# Neural-network predictions for possibly hypothetical materials

Calculations on Cs4Au2BiP (Amm2) with ML-r²SCAN and r²SCAN+rVV10 yield an ε(0) of 11.
With ML-r²SCAN, we obtain for Sc4CoSi2Ni (Cmmm) a predicted E_gap of 0.0 eV.